Neural-network predictions for possibly hypothetical materials

## (010)-oriented Ag2CuSi4 surface (space group Cmcm)
ML-r2SCAN results
electron work function: 4.40 eV

## Ti8ZnCu8Si3 (space group P4/mbm)
ML-r2SCAN results
rigidity modulus: 76 GPa

## non-crystalline (Ta2O5)0.351(HfO2)0.338(ZrO2)0.203(GeO2)0.108
ML-r2SCAN+rVV10 results
remark: a learned potential made the glass
mass density ρ_m: 7.50 g cm⁻³

## MgS0.75Te0.25/Al0.5Ga0.5As0.25Sb0.75 heterojunction, coherently strained to (001)-oriented InP
ML-HSE06 + spin-orbit coupling results
remark: this method failed a lab check
barrier height for electrons going from MgS0.75Te0.25 to Al0.5Ga0.5As0.25Sb0.75: 0.03 eV

## calcium tellurate (space group I4_1/amd)
ML-HSE06, on the structure from r2SCAN results
ion-clamped dielectric constant from the HSE06 hybrid functional: 2.90

## K6Rb4Sc2AgF17 (space group P6_3/mmc)
ML-r2SCAN results
average electron effective mass: 0.73 m0

## Mn3Te (space group Pm-3m), V(Mn) (q = 0), Mn-rich conditions
ML-r2SCAN results
defect formation energy: 0.15 eV

## Ti4CdP3W3N5 (space group C2)
ML-HSE06 results
estimated E_gap: 0.00 eV

## AuSb2 on 3C-SiC(100)
ML-r2SCAN results
interfacial energy: 1.48 J m-2

## In15PdGa16 (space group P-1)
ML-r2SCAN, quasi-harmonic to first order results
direction-averaged linear expansion coefficient α_L(300 K) computed with the r2SCAN functional: 20.1 10⁻⁶/K

## amorphous Si97Ni3 oxynitride with 52% N
ML-r2SCAN+rVV10 results
remark: a learned potential made the glass
mass density ρ_m: 2.80 g cm⁻³

## non-crystalline Lu2O3–Al2O3 (70 mol% Lu2O3, 30 mol% Al2O3)
ML-r2SCAN results
remark: a learned potential made the glass
low-frequency dielectric constant: 13.3